Task: estimate the ML-r²SCAN+rVV10 result for cubic TaLi3S4 (space group P-43m).
Answer: cohesive energy (E_coh) 4.48 eV atom⁻¹